C12H14ScV4O6 (P-1, No. 2) / ML-r²SCAN+rVV10 / vl 4.71 km/s
IrPtO4 (P42/mnm, No. 136) / ML-DFT-r2SCAN / vl 5.87 km/s
Sr2Nb2O7 (P21, No. 4) / ML-DFT-r2SCAN / vl 6.00 km/s
Y3RhSn2 (Pnma, No. 62) / ML-DFT-r2SCAN / vl 4.32 km/s
Ca3LaCu12Ag4Au16 (P-3m1, No. 164) / ML-DFT-r2SCAN / vl 3.49 km/s
CoBe4Al (F-43m, No. 216) / ML-DFT-r2SCAN / vl 9.55 km/s
YPd2ZnGa (I4122, No. 98) / ML-DFT-r2SCAN / vl 4.27 km/s
BaSr2Al2As4 (C2/m) / ML-r²SCAN+rVV10 / vl 4.19 km/s
W3Sn (Pm-3m) / ML-DFT-r2SCAN / vl 4.99 km/s
ScMn2O2(PO4) (Pnma) / ML-r²SCAN+U / vl 6.97 km/s
Ba5Ge6 (Cmmm) / ML-DFT-r2SCAN / vl 3.51 km/s
Th2Ga3Fe5Co9Ir5 (F-43m, No. 216) / ML-DFT-r2SCAN / vl 4.78 km/s
ZnDyO2(SeO3) (P21, No. 4) / ML-DFT-r2SCAN / vl 4.47 km/s
Hf2Zr5N8 (R-3m, No. 166) / ML-DFT-r2SCAN / vl 7.21 km/s
Ba5Rh4In (P4/mmm, No. 123) / ML-DFT-r2SCAN / vl 2.94 km/s
Ge2H15C9Br3N4O3 (Pc, No. 7) / ML-r²SCAN+rVV10 / vl 3.05 km/s